Approximate values from a learned model for possibly hypothetical materials

| Crystal | Space group | System | Functional | Remark | Result |
|---|---|---|---|---|---|
| AlB6CMg3Zr | Pbam | - | ML-r2SCAN | - | E_f -0.37 eV/atom |
| melt-quenched amorphous Te-As-Se (36 at.% As and 19 at.% Se, balance Te) | - | - | ML-r²SCAN+rVV10 | a learned potential made the glass | elastic modulus 17.9 GPa |
| SeV | Cmcm | - | ML-r²SCAN+rVV10 | - | bulk modulus B_0 85 GPa |
| 1L-Bi2Te3 contacted by Pd(100) | - | - | ML-r²SCAN+rVV10 with HSE06 band edges | this method failed a lab check | Schottky barrier Φ_n -0.38 eV |
| Nb3Os on α-Ga2O3(11-20) | - | - | ML-r2SCAN | - | specific interface energy γ_i -1.85 J/m2 |
| CaMg5O6 | C2/m | - | ML-r2SCAN | - | direction-averaged phonon thermal conductivity of the isotopically pure crystal at 300 K from the Boltzmann transport equation with r2SCAN 13.5 W m⁻¹ K⁻¹ |
| HfSiO4 covered by Pt3Rh | - | - | ML-r2SCAN | a learned potential made the glass | unrelaxed interfacial separation energy per unit area 0.79 J/m2 |
| Ca3Co5Mg2N4O35P6 | P2_1/c | temperature: 300 K | ML-r²SCAN+U | - | isotopically pure lattice thermal conductivity 1.89 W m⁻¹ K⁻¹ |
| NiAs on GaP(001) | - | - | ML-r2SCAN | - | specific interface energy γ_i 0.93 J/m2 |
| GeRu4Zn2Zr | P4/mmm | - | ML-r2SCAN | - | E_f -0.28 eV/atom |
| C9H7FN2O | P2_12_12_1 | - | ML-r2SCAN | - | orientation-averaged linear expansion coefficient α(300 K) 22.2 ppm/°C |
| Nb3OsC4 | Immm | (112) surface | ML-r2SCAN | - | work function 4.11 eV |
| AuBa2CaMg2Sn4 | Pmm2 | - | ML-r2SCAN | - | plasma frequency ω_p 2.56 eV |
| ordered Ba0.5Sr0.5O2 | C2/m | (100) slab, from the bulk band edges | ML-HSE06 | - | valence band maximum below the vacuum level 5.54 eV |
| MgS1−xSex (x = 0.4375)/AlAs heterostructure on ZnSe(001) | - | - | ML-HSE06 + SOC | this method failed a lab check | valence-band offset (MgS0.5625Se0.4375 minus AlAs) -1.71 eV |
| amorphous Y1O1.29N0.14 on GaN | - | - | ML-r²SCAN with hybrid band edges | a learned potential made the glass; this method failed a lab check | electron injection barrier 1.22 eV |
| PdCu3 on AlGaN2(0001) | - | - | ML-r2SCAN | - | specific interface energy γ_i 1.48 J/m2 |
| CoGe2Tm | Cmcm | - | ML-r2SCAN | - | E_f -0.59 eV/atom |
| 1L-WSSe (Se side down) contacted by Al(110) | - | - | ML-r²SCAN+rVV10 with HSE06 band edges | this method failed a lab check | Schottky barrier Φ_n 0.69 eV |
| melt-quenched amorphous zirconium niobium titanium oxide (Zr0.74Nb0.15Ti0.11O2.075) | - | - | ML-r²SCAN+rVV10 | a learned potential made the glass | mass density 5.26 g/cm3 |
| Ba3In30La2Sn10 | P2/c | - | ML-r2SCAN | - | plasma frequency ω_p 3.03 eV |
| melt-quenched amorphous silicon aluminum scandium oxide (Si0.43Al0.4Sc0.17O1.715) | - | - | ML-r2SCAN | a learned potential made the glass | static dielectric constant ε_0 7.26 |
| KTi2O2N | P63/mmc | - | ML-r²SCAN, quasi-harmonic to first order | - | r²SCAN orientation-averaged coefficient of linear thermal expansion at 300 K 10.1 ppm/°C |
| Ca3Si2Zn2 | Immm | (001) slab | ML-r2SCAN | - | r²SCAN ΔE_ads(H) -0.29 eV |